ML-r2SCAN+rVV10 with HSE06 band edges predicts that Be(0001) on HfSiO4(100) has an electron injection barrier of 2.6 eV.
ML-r2SCAN+rVV10 with HSE06 band edges gives Cu3Au(111) on SnO(001) an electron injection barrier of -0.3 eV.
ML-r2SCAN+rVV10 with HSE06 band edges gives Sb(0001) on Hf-terminated SrHfO3(010) an electron injection barrier of 3.4 eV.
ML-r2SCAN+rVV10 with HSE06 band edges gives Cu(001) on MgGa2O4(001) an electron injection barrier of 1.4 eV.